Rough figures, taken from calculations and perturbed at random

| formula | system | functional | remark | result |
|---|---|---|---|---|
| HfO2 | +5 state of the interstitial P atom, monoclinic | approximate HSE06 | - | hopping barrier for long-range diffusion (within the (1 0 0) plane) 2.53 eV |
| wurtzite GaN | Ga interstitial adjacent to the Zn_Ga substitutional defect | approximate HSE06 | Zn_Ga–Ga_i(+2) has rearranged away from the named sites | binding energy at E_F = the valence band's top 2.98 eV |